Neural-network predictions.

ML-r²SCAN with HSE06 band edges run on Sr₂GeO₄ (I4/mmm), Srᵢ, in the growth regime where the defect forms most readily (remark: further charges may be stable) finished: formation energy with Fermi level in mid gap = 5.04 eV
ML-r²SCAN with HSE06 band edges run on Sr₄SiN₄ (P2₁/c), Sm_Sr, in the growth regime where the defect forms most readily (remark: further charges may be stable) finished: formation energy with Fermi level in mid gap = -0.19 eV
ML-r²SCAN+rVV10 with HSE06 band edges run on YHSe₂O₆ (Cc), Vac_O, in the growth regime where the defect forms most readily (remark: further charges may be stable) finished: formation energy with Fermi level in mid gap = 1.74 eV
ML-r²SCAN with HSE06 band edges run on Ga7Ag2Ge3BTe13 (I-4), Si on Te's site, in the growth that favours it most (remark: further charges may be stable) finished: formation energy with Fermi level in mid gap = 1.78 eV
an ML model of the study of a defect (r²SCAN+rVV10, against HSE06's band edges) run on Y₆CaCs₁₃I₃₃ (P2₁2₁2₁), Hᵢ (remark: further charges may be stable) finished: defect's formation energy in mid-gap, under the growth that favours it = 1.83 eV
ML-r²SCAN with HSE06 band edges run on AlAs (F-43m), Asᵢ, in the growth regime where the defect forms most readily (remark: further charges may be stable) finished: formation energy with Fermi level in mid gap = 3.59 eV
ML-r²SCAN with HSE06 band edges run on ZnHg₃S₄ (P-43m), Vac_S, in the growth regime where the defect forms most readily (remark: further charges may be stable) finished: formation energy with Fermi level in mid gap = 0.61 eV
ML-r²SCAN+rVV10 with HSE06 band edges run on Nb₃Pa₂Cs₁₅Se₂₀ (Pnma), C_Se, in the growth regime where the defect forms most readily (remark: further charges may be stable) finished: formation energy with Fermi level in mid gap = 4.19 eV
ML-r²SCAN with HSE06 band edges run on RuSi (P2₁3), Sb_Si, in the growth regime where the defect forms most readily (remark: further charges may be stable) finished: formation energy with Fermi level in mid gap = 1.49 eV
ML-r²SCAN+rVV10 with HSE06 band edges run on La₂AsS₂ (C2/m), Vac_As, in the growth regime where the defect forms most readily (remark: further charges may be stable) finished: formation energy with Fermi level in mid gap = 1.04 eV
ML-r²SCAN+rVV10 with HSE06 band edges run on SnMgSb₂ (I-42d), Fe_Sn, in the growth regime where the defect forms most readily (remark: further charges may be stable) finished: formation energy with Fermi level in mid gap = 1.55 eV
ML-r²SCAN with HSE06 band edges run on BaSi(PO4)2 (C2/m), Ba on Si's site, in the growth that favours it most (remark: further charges may be stable) finished: formation energy with Fermi level in mid gap = 4.09 eV
an ML model of the study of a defect (r²SCAN+rVV10, against HSE06's band edges) run on WSe₂ (P6₃/mmc), Cl_Se (remark: further charges may be stable) finished: defect's formation energy in mid-gap, under the growth that favours it = 1.24 eV
ML-r²SCAN with HSE06 band edges run on AlLu₃O₆ (Cmc2₁), S_O, in the growth regime where the defect forms most readily (remark: further charges may be stable) finished: formation energy with Fermi level in mid gap = 1.93 eV
ML-r²SCAN+rVV10 with HSE06 band edges run on Al₂GaAs₃ (Cc), Alᵢ, in the growth regime where the defect forms most readily (remark: further charges may be stable) finished: formation energy with Fermi level in mid gap = 3.45 eV
ML-r²SCAN with HSE06 band edges run on InSbO4 (C2/c), Mn on In's site, in the growth that favours it most (remark: further charges may be stable) finished: formation energy with Fermi level in mid gap = 0.49 eV